V2Ag2Se3O3 [Cmcm], (021) surface
functional: ML-r2SCAN
isotropic surface stress f (tensile positive): 0.18 N/m

CaTlCsF4 [#107]
functional: ML-r²SCAN + spin-orbit coupling
valence-band spin splitting: 3.61 meV

RhInZnO4 [#74]
functional: ML-r2SCAN
highest infrared-active longitudinal optical mode frequency: 639 cm^-1

Zr2NbCu4Si8Pt [#99]
functional: ML-r2SCAN
interband ε_2 at 2 eV: 27.3

Co2ZrCa [P4/mmm]
functional: ML-r2SCAN
maximum atomic magnetic moment μ_max: 1.41 Bohr magnetons

NiCsO2(100) [#12]
functional: ML-r2SCAN
isotropic surface stress f (tensile positive): 0.25 N/m

RhTiAs [#62]
functional: ML-r2SCAN
interband ε_2 at 1 eV: 37.5

Li4La3Pu2Br9 [P-1]
functional: ML-r²SCAN+rVV10
energy separation to the next valence band of the same spin: 0.104 eV